These calculated values have been blurred a little, so none is exact

When an yttrium atom occupying a titanium lattice site complexed with an oxygen vacancy (Y_Ti–V_O) in anatase titania is calculated with approximate HSE (remark: Y_Ti–v_O(+1) is lower with its parts further apart), the binding energy E_b for Fermi level in the middle of the gap (positive means attraction) is -0.26 eV. We ran approximate HSE on a fluorine atom occupying an oxygen lattice site complexed with a fluorine atom occupying an oxygen lattice site (F_O–F_O) in monoclinic zirconium oxide and found that its binding energy E_b for Fermi level at the conduction band minimum (positive means attraction) is 0.15 eV. When substitutional arsenic complexed with substitutional platinum (As_Si–Pt_Si) in elemental silicon (Si) is calculated with approximate HSE, the binding energy E_b for Fermi level in the middle of the gap (positive means attraction) is 0.35 eV. When a nitrogen atom occupying an oxygen lattice site complexed with a fluorine interstitial defect (N_O–F_i) in monoclinic indium gallium zinc oxide (InGaZnO4) (P2/m) (chemically ordered alloy) is calculated with approximate HSE (remark: N_O–F_i(0) can rearrange into a lower defect; the host may rearrange around N_O–F_i(0); N_O–F_i can rearrange into a lower defect; F_i can rearrange into a lower defect), the binding energy E_b for neutral defects (positive means attraction) is 0.79 eV. When a sodium atom occupying a copper lattice site complexed with an oxygen vacancy (Na_Cu–V_O) in cuprite (dicopper oxide) is calculated with approximate HSE, the binding energy E_b for neutral defects (positive means attraction) is -0.98 eV. When a sulfur atom occupying an oxygen lattice site complexed with a potassium interstitial defect (S_O–K_i) in alpha-quartz silicon dioxide (P3221) is calculated with approximate HSE (remark: S_O–K_i(+1) is lower with its parts further apart), the binding energy E_b for (S_O–K_i) (q = +1) from S_O (q = 0) + K_i (q = +1) (positive means attraction) is 0.76 eV. We ran approximate HSE on an aluminum atom occupying a zirconium lattice site complexed with an yttrium atom occupying a zirconium lattice site (Al_Zr–Y_Zr) in monoclinic ordered Hf0.5Zr0.5O2 (Pc) (chemically ordered alloy) and found that its binding energy E_b for neutral defects (positive means attraction) is 1.58 eV. When a fluorine atom occupying an oxygen lattice site complexed with a fluorine atom occupying an oxygen lattice site (F_O–F_O) in c-indium sesquioxide is calculated with approximate HSE, the binding energy E_b for neutral defects (positive means attraction) is -0.02 eV. We ran approximate HSE on an aluminum atom occupying a hafnium lattice site complexed with an oxygen vacancy (Al_Hf–V_O) in monoclinic hafnium dioxide (P21/c) and found that its binding energy E_b for neutral defects (positive means attraction) is 3.77 eV. We ran approximate HSE on a beryllium atom occupying a gallium lattice site complexed with a calcium atom occupying a gallium lattice site (Be_Ga–Ca_Ga) in β-gallia (C2/m) and found that its binding energy E_b for (Be_Ga–Ca_Ga) (q = -1) from Be_Ga (q = 0) + Ca_Ga (q = -1) (positive means attraction) is 0.55 eV. We ran approximate HSE on a carbon atom occupying an arsenic lattice site complexed with a gallium vacancy (C_As–V_Ga) in gallium(III) arsenide (GaAs) (remark: C_As–v_Ga can rearrange into a lower defect; v_Ga can rearrange into a lower defect) and found that its binding energy E_b for (C_As–V_Ga) (q = -1) from C_As (q = -1) + V_Ga (q = 0) (positive means attraction) is -0.28 eV. We ran approximate HSE on N on P's site next to S on P's site in zinc-blende GaP (F-43m) and found that its binding energy E_b for (N_P–S_P) (q = +1) from N_P (q = 0) + S_P (q = +1) (positive means attraction) is 0.02 eV.